{"formula": "TiTaNi6", "sg": "P-6m2, hexagonal", "xc": "ML-r²SCAN", "cohesive energy with spin-orbit coupling [eV/atom]": 5.33}